Approximate values from a learned model for possibly hypothetical materials (not simulated directly):

ML-r2SCAN with HSE06's shift predicts that amorphous Se82Si12Te6 (remark: a learned potential made the glass; this method failed a lab check) has a predicted Tauc-plot optical bandgap of 1.41 eV. ML-r2SCAN with HSE06's shift predicts that amorphous Ti0.91La0.09O1.955 (remark: a learned potential made the glass; this method failed a lab check) has a predicted Tauc-plot optical bandgap of 4.05 eV. ML-r2SCAN with HSE06's shift gives amorphous Co53Hf29W18 oxide (remark: a learned potential made the glass; this method failed a lab check) a predicted Tauc-plot optical bandgap of 4.05 eV. ML-r2SCAN with HSE06's shift gives amorphous Ta0.77Ge0.12Hf0.11O2.385 (remark: a learned potential made the glass; this method failed a lab check) a predicted Tauc-plot optical bandgap of 4.76 eV. ML-r2SCAN with HSE06's shift gives amorphous Ga21Se15Si15Te49 (remark: a learned potential made the glass; this method failed a lab check) a predicted Tauc-plot optical bandgap of 1.17 eV. ML-r2SCAN with HSE06's shift predicts that amorphous Si56Mo44 oxynitride with 15% N (remark: a learned potential made the glass; this method failed a lab check) has a predicted Tauc-plot optical bandgap of 3.78 eV. ML-r2SCAN with HSE06's shift predicts that amorphous HfScSiAlOxNy (Hf:Sc:Si:Al = 58:20:18:4, O:N = 89:11) (remark: a learned potential made the glass; this method failed a lab check) has a predicted Tauc-plot optical bandgap of 4.56 eV. ML-r2SCAN with HSE06's shift gives amorphous Ga15Ge49Sb9Te27 (remark: a learned potential made the glass; this method failed a lab check) a predicted Tauc-plot optical bandgap of 0.45 eV. ML-r2SCAN with HSE06's shift predicts that amorphous Ge0.55Ta0.28Pb0.17O1.97 (remark: a learned potential made the glass; this method failed a lab check) has a predicted Tauc-plot optical bandgap of 4.63 eV. ML-r2SCAN with HSE06's shift gives amorphous Cu24Se76 (remark: a learned potential made the glass; this method failed a lab check) a predicted Tauc-plot optical bandgap of 1.24 eV. ML-r2SCAN with HSE06's shift gives amorphous Al63Ti37 oxide (remark: a learned potential made the glass; this method failed a lab check) a predicted Tauc-plot optical bandgap of 4.27 eV. ML-r2SCAN with HSE06's shift predicts that amorphous S10Sb7Te58Ti25 (remark: a learned potential made the glass; this method failed a lab check) has a predicted Tauc-plot optical bandgap of 0.98 eV.